Crystal  Theory  Remark  Work of separation [J/m²]
CsCl(110) on monoclinic HfO2(111)  ML-r²SCAN+rVV10  this method failed a lab check  0.46
TlCl(110) on cubic GeTe(100)  ML-r²SCAN+rVV10  this method failed a lab check  0.38
BaS3(100) on Pd(111)  ML-r²SCAN+rVV10  this method failed a lab check  2.06
Im-3m V(100) on I-42d ZnSnP2(100), fit 2  ML-r²SCAN+rVV10  this method failed a lab check  3.49
rhombohedral InSe(0001) on Cu2WS4(001)  ML-r²SCAN+rVV10  this method failed a lab check  0.22
P42/mnm CoF2(110) on Pm-3m TbZn(110)  ML-r²SCAN+rVV10  this method failed a lab check  2.28
SrAgP(10-12) on InGaP2(100) [zincblende (110)]  ML-r²SCAN+rVV10  this method failed a lab check  1.15
F-43m InAs(110) on I-42d CuAlSe2(101)  ML-r²SCAN+rVV10  this method failed a lab check  0.62
Fm-3m NaF(100) on P4/mmm Ca3BN3(110)  ML-r²SCAN+rVV10  this method failed a lab check  0.54
Sn(100) on Hf3Si2(110)  ML-r²SCAN+rVV10  this method failed a lab check  3.05
MoP(10-10) on LaZn5(0001)  ML-r²SCAN+rVV10  this method failed a lab check  2.75
TmAu(111) on ScN(100)  ML-r²SCAN+rVV10  this method failed a lab check  1.80
SrGeO3(11-1) on YOF(0001)  ML-r²SCAN+rVV10  this method failed a lab check  0.65
P63/mmc Pr(0001) on P-6m2 NbN(10-11)  ML-r²SCAN+rVV10  this method failed a lab check  3.00
P-4m2 AlInP2(100) [zincblende (110)] on Cmme Pb2OClF(001), fit 2  ML-r²SCAN+rVV10  this method failed a lab check  0.92
YN(100) on NaN3(01-12)  ML-r²SCAN+rVV10  this method failed a lab check  0.52
La3TaO7(001) on BiScO3(010)  ML-r²SCAN+rVV10  this method failed a lab check  1.69
Pt2B(0001) on MgAu(100)  ML-r²SCAN+rVV10  this method failed a lab check  3.08
PdCu3(111) on GaAs(110)  ML-r²SCAN+rVV10  this method failed a lab check  1.80
Pd7Se2(10-1) on AlInP2(100) [zincblende (110)]  ML-r²SCAN+rVV10  this method failed a lab check  2.13
Pm-3m FeNi3(111) on P63/mmc WB2(0001)  ML-r²SCAN+rVV10  this method failed a lab check  5.31
TiN(100) on Ba3MgNb2O9(10-12)  ML-r²SCAN+rVV10  this method failed a lab check  1.51
Fm-3m Ag(111) on P-62m SrP(10-10)  ML-r²SCAN+rVV10  this method failed a lab check  1.38
TaO2(100) on CaTe(100)  ML-r²SCAN+rVV10  this method failed a lab check  0.70